| Formula | Space group | System | Theory | Remark | (-/0) acceptor level above the valence band [eV] |
|---|---|---|---|---|---|
| Sr3Ga2N4 | C2/c | gallium antisite on the nitrogen site (Ga(N)) | ML-hybrid DFT (HSE06) | further charges may be stable | 1.69 |